{"formula": "orthorhombic InSbS₃(001)/tetragonal PtS(100) heterostructure", "xc": "ML-r2SCAN+rVV10 with HSE06 band edges", "VBO (film − the substrate) [eV]": -1.23}
{"formula": "Na2Nb4Ni3Se11S", "sg": "C2", "xc": "ML-r2SCAN+rVV10", "bulk modulus B [GPa]": 31.4}